a-(Ta₂O₅)₀.₆₂(Nb₂O₅)₀.₂(Bi₂O₃)₀.₁₈ by ML-r2SCAN+rVV10 (remark: a learned potential made the glass) → dens. 7.1 g cm⁻³
a-(HfO₂)₀.₆₀₆(TiO₂)₀.₃₃(Ta₂O₅)₀.₀₆₄ by ML-r2SCAN+rVV10 (remark: a learned potential made the glass) → dens. 7.7 g cm⁻³
a-(Ta₂O₅)₀.₃₆₁(ZrO₂)₀.₃₈₁(HfO₂)₀.₂₅₉ by ML-r2SCAN+rVV10 (remark: a learned potential made the glass) → dens. 7.5 g cm⁻³
amorphous Ti44Zn32Si24 oxide by ML-r2SCAN+rVV10 (remark: a learned potential made the glass) → dens. 3.9 g cm⁻³
a-Al₂O₃–Li₂O (76 mol% Al₂O₃, 24 mol% Li₂O) by ML-r2SCAN+rVV10 (remark: a learned potential made the glass) → dens. 2.8 g cm⁻³
a-(HfO₂)₀.₅₇(Al₂O₃)₀.₂₆₆(ZrO₂)₀.₁₆₅ by ML-r2SCAN+rVV10 (remark: a learned potential made the glass) → dens. 6.8 g cm⁻³
Fe₆₂Ta₉Si₂₁P₈ metallic glass (at.%) by ML-DFT-r2SCAN (remark: a learned potential made the glass) → dens. 8.0 g cm⁻³
Ni₇₀Hf₃₀ metallic glass by ML-DFT-r2SCAN (remark: a learned potential made the glass) → dens. 11.7 g cm⁻³
a-(ZrO₂)₀.₅₀₆(La₂O₃)₀.₁₇₆(ZnO)₀.₃₁₈ by ML-r2SCAN+rVV10 (remark: a learned potential made the glass) → dens. 5.8 g cm⁻³
a-Al₁₆Ag₁₅Sb₉Te₆₀ (at.%) by ML-r2SCAN+rVV10 (remark: a learned potential made the glass) → dens. 5.8 g cm⁻³
a-Ga₂O₃–In₂O₃–SnO₂ (29.7 mol% Ga₂O₃, 26.6 mol% In₂O₃, 43.8 mol% SnO₂) by ML-r2SCAN+rVV10 (remark: a learned potential made the glass) → dens. 6.3 g cm⁻³
a-(SiO₂)₀.₈₁₇(Ga₂O₃)₀.₁₈₃ by ML-r2SCAN+rVV10 (remark: a learned potential made the glass) → dens. 2.8 g cm⁻³
a-SiO₂–MgO–GeO₂ (81 mol% SiO₂, 10 mol% MgO, 9 mol% GeO₂) by ML-r2SCAN+rVV10 (remark: a learned potential made the glass) → dens. 2.4 g cm⁻³
a-(ZnO)₀.₅(HfO₂)₀.₃₃₇(Ta₂O₅)₀.₁₆₃ by ML-r2SCAN+rVV10 (remark: a learned potential made the glass) → dens. 7.8 g cm⁻³
a-(HfO₂)₀.₇₇₃(B₂O₃)₀.₁₃₆(TiO₂)₀.₀₉₁ by ML-r2SCAN+rVV10 (remark: a learned potential made the glass) → dens. 7.6 g cm⁻³
a-(ZnO)₀.₄₇₁(Ga₂O₃)₀.₁₇₆(SiO₂)₀.₂₄₇(GeO₂)₀.₁₀₆ by ML-r2SCAN+rVV10 (remark: a learned potential made the glass) → dens. 4.5 g cm⁻³
a-(SiO₂)₀.₇₂₇(Al₂O₃)₀.₁₃₉(B₂O₃)₀.₀₇₃(WO₃)₀.₀₆₁ by ML-r2SCAN+rVV10 (remark: a learned potential made the glass) → dens. 2.5 g cm⁻³
amorphous Nb79Ga14Ti7 oxide by ML-r2SCAN+rVV10 (remark: a learned potential made the glass) → dens. 4.2 g cm⁻³
a-Sr₀.₆₇Al₀.₃₃ON₀.₁₁ by ML-r2SCAN+rVV10 (remark: a learned potential made the glass) → dens. 4.1 g cm⁻³
a-(HfO₂)₀.₇₉₅(B₂O₃)₀.₁₆₃(Al₂O₃)₀.₀₄₂ by ML-r2SCAN+rVV10 (remark: a learned potential made the glass) → dens. 7.5 g cm⁻³
amorphous B86Mg14 oxide by ML-r2SCAN+rVV10 (remark: a learned potential made the glass) → dens. 2.1 g cm⁻³
a-(Ta₂O₅)₀.₄₂₂(Al₂O₃)₀.₄₁₃(ZrO₂)₀.₁₆₅ by ML-r2SCAN+rVV10 (remark: a learned potential made the glass) → dens. 6.0 g cm⁻³
a-Ge₂₄Si₂₆Te₅₀ (at.%) by ML-r2SCAN+rVV10 (remark: a learned potential made the glass) → dens. 4.6 g cm⁻³
a-Ge₃₁As₂₁Se₄₈ (at.%) by ML-r2SCAN+rVV10 (remark: a learned potential made the glass) → dens. 4.5 g cm⁻³
a-(In₂O₃)₀.₅₄₈(HfO₂)₀.₃₈₇(La₂O₃)₀.₀₆₅ by ML-r2SCAN+rVV10 (remark: a learned potential made the glass) → dens. 7.4 g cm⁻³
a-(B₂O₃)₀.₆₇₆(Li₂O)₀.₁₂₆(SiO₂)₀.₁₉₈ by ML-r2SCAN+rVV10 (remark: a learned potential made the glass) → dens. 2.0 g cm⁻³
Co₆₃Fe₁₄Ge₅P₁₈ metallic glass (at.%) by ML-DFT-r2SCAN (remark: a learned potential made the glass) → dens. 8.0 g cm⁻³
a-(In₂O₃)₀.₃₈₉(TiO₂)₀.₄₃₁(ZnO)₀.₁₈₁ by ML-r2SCAN+rVV10 (remark: a learned potential made the glass) → dens. 5.9 g cm⁻³
Ni₅₇Ir₂₇P₁₆ metallic glass (at.%) by ML-DFT-r2SCAN (remark: a learned potential made the glass) → dens. 12.7 g cm⁻³
a-SnO₂–La₂O₃ (94.7 mol% SnO₂, 5.3 mol% La₂O₃) by ML-r2SCAN+rVV10 (remark: a learned potential made the glass) → dens. 6.5 g cm⁻³
a-Ga₄₃Te₅₇ (at.%) by ML-r2SCAN+rVV10 (remark: a learned potential made the glass) → dens. 5.4 g cm⁻³
a-Sn₃₂In₁₃Se₅₅ (at.%) by ML-r2SCAN+rVV10 (remark: a learned potential made the glass) → dens. 5.5 g cm⁻³